Estimates for ideal, clean interfaces

Q: What does estimated r2SCAN+rVV10 give for cubic YB12(110)/cubic NaBr(110) (remark: this method failed a lab check: work of separation)?
A: The ideal work of separation (W_sep) is 0.6 J/m^2.

Q: What does estimated r2SCAN+rVV10 give for P63/mmc Ti2AlC(0001) on P2/c LuTaO4(010) (remark: this method failed a lab check: work of separation)?
A: The ideal work of separation (W_sep) is 2.06 J/m^2.

Q: What does estimated r2SCAN+rVV10 give for monoclinic Nb2Se(001)/fcc Pd(111)?
A: The ideal work of separation (W_sep) is 2.47 J/m^2.

Q: What does estimated r2SCAN+rVV10 give for hexagonal Hf(0001)/B2 ErMg(110)?
A: The ideal work of separation (W_sep) is 2.79 J/m^2.

Task: estimate the estimated r2SCAN+rVV10 result for P4/mmm BaNb4O6(100) on P4/nmm ZrS(001).
Answer: ideal work of separation (W_sep) 1.39 J/m^2

Q: What does estimated r2SCAN+rVV10 give for MoSi2-type TaNi2(112)/cubic InAs(100) (remark: this method failed a lab check: work of separation)?
A: The ideal work of separation (W_sep) is 3.27 J/m^2.

Task: estimate the estimated r2SCAN+rVV10 result for bcc Ta(110)/hexagonal CaAgAs(10-10) (remark: this method failed a lab check: work of separation).
Answer: ideal work of separation (W_sep) 2.96 J/m^2

Q: What does estimated r2SCAN+rVV10 give for cubic LaCd(111)/monoclinic TaTe2(20-1)?
A: The ideal work of separation (W_sep) is 1.52 J/m^2.

Q: What does estimated r2SCAN+rVV10 give for hexagonal Hf(0001)/L12 VIr3(110)?
A: The ideal work of separation (W_sep) is 5.8 J/m^2.

Q: What does estimated r2SCAN+rVV10 give for hexagonal Zr(10-11)/monoclinic AlNbO4(110) (remark: this method failed a lab check: work of separation)?
A: The ideal work of separation (W_sep) is 2.73 J/m^2.

Q: What does estimated r2SCAN+rVV10 give for trigonal CaMg2As2(10-11)/hexagonal BaAgP(0001)?
A: The ideal work of separation (W_sep) is 0.72 J/m^2.

Q: What does estimated r2SCAN+rVV10 give for Im-3m W(100) on Cmme Pb2OClF(010) (remark: this method failed a lab check: work of separation)?
A: The ideal work of separation (W_sep) is 1.02 J/m^2.

Task: estimate the estimated r2SCAN+rVV10 result for cubic LaRh2(110)/AlB2-type ThNi2(10-11).
Answer: ideal work of separation (W_sep) 3.4 J/m^2

Task: estimate the estimated r2SCAN+rVV10 result for WC-type MoP(0001)/rutile IrO2(101).
Answer: ideal work of separation (W_sep) 5.03 J/m^2

Q: What does estimated r2SCAN+rVV10 give for CsCl-type HoHg(110)/orthorhombic W2C(010)?
A: The ideal work of separation (W_sep) is 3.62 J/m^2.

Q: What does estimated r2SCAN+rVV10 give for L12 Ni3Si(100)/chalcopyrite CaGeN2(001) (remark: this method failed a lab check: work of separation)?
A: The ideal work of separation (W_sep) is 3 J/m^2.

Task: estimate the estimated r2SCAN+rVV10 result for L21 Co2FeAl(110)/tetragonal Hf3Ge(110).
Answer: ideal work of separation (W_sep) 4.09 J/m^2

Q: What does estimated r2SCAN+rVV10 give for NiAl(110) on a BeO(10−10) (wurtzite type) substrate (remark: this method failed a lab check: a work of adhesion's change between two substrates)?
A: The separation work is 0.74 J/m^2.

Task: estimate the estimated r2SCAN+rVV10 result for R-3m B13C2(0001) on P6/mmm SrPd5(0001).
Answer: ideal work of separation (W_sep) 4.48 J/m^2

Task: estimate the estimated r2SCAN+rVV10 result for fcc Th(110)/ferroelectric orthorhombic ZrO2(100) (remark: this method failed a lab check: work of separation).
Answer: ideal work of separation (W_sep) 1.53 J/m^2

Task: estimate the estimated r2SCAN+rVV10 result for Pt(111) on Ti5Si3(10−10) (Mn5Si3 structure) (remark: this method has passed no lab check, and failed one on pairs that react).
Answer: separation work 5.32 J/m^2

Task: estimate the estimated r2SCAN+rVV10 result for rock-salt TbAs(100)/orthorhombic PdSi(101).
Answer: ideal work of separation (W_sep) 1.5 J/m^2

Q: What does estimated r2SCAN+rVV10 give for Re(0001) on a SnO2-terminated BaSnO3(001) (cubic perovskite type) substrate (remark: this method failed a lab check: a work of adhesion's change between two substrates)?
A: The separation work is 2.29 J/m^2.

Q: What does estimated r2SCAN+rVV10 give for CsCl-type HoHg(111)/rhombohedral RbLaS2(10-14) (remark: this method failed a lab check: work of separation)?
A: The ideal work of separation (W_sep) is 1.1 J/m^2.